formula  space group  theory  remark  result
Au₄CsY  P6/mmm, no. 191  ML-r²SCAN  -  bulk modulus 42.1 GPa
film of cadmium(0001) on fluorite-structured cobalt disilicide (110)  -  ML-r²SCAN+rVV10  this method failed a lab check  ideal work of separation 1.69 J/m2